Values estimated by a neural network for possibly hypothetical materials (not calculations).

Ta3NbMo2Sc2N4 (Pm) by ML-DFT (r2SCAN) -> ΔEf -1.2 eV atom⁻¹
orthorhombic Al2InSr8 (Immm, #71) by ML-r2SCAN, quasi-harmonic to first order -> direction-averaged linear expansion coefficient αL(300 K) computed with the r2SCAN functional 18 ppm/K
orthorhombic BaO3V(010) surface (Cmcm, #63) by ML-r2SCAN+U -> surface energy per unit area 0.7 J/m^2
orthorhombic LaNaZn4 (Cmmm, #65), neutral La-site vacancy, La-rich by ML-DFT (r2SCAN) -> E_f 3.1 eV
Sr3YHoTe5Se (P-4m2), (001) surface by an ML model of the study of adsorption in HSE06 (starting from r2SCAN's structures) -> CO adsorption energy (HSE06) -0.5 eV
orthorhombic O2PdRb (Cmcm, #63) by ML-r2SCAN+rVV10 -> effective hole mass 2.0 m0
Sc2Pd2Sn (P4/mbm), (201) surface by ML-DFT (r2SCAN) -> surface energy per unit area 1.2 J/m^2
tetragonal WO3(001)/orthorhombic YF3(010) junction by ML-r2SCAN+rVV10 with HSE06 band edges -> valence band offset Ev(WO3) − Ev(YF3) 1.4 eV